# Surrogate-model predictions for materials that may not exist (not calculations)

When La5Zn4Si6Pd10 [I4/mmm] is calculated with ML-r2SCAN meta-GGA, the intrinsic resistivity at 300 K is 53 μΩ-cm.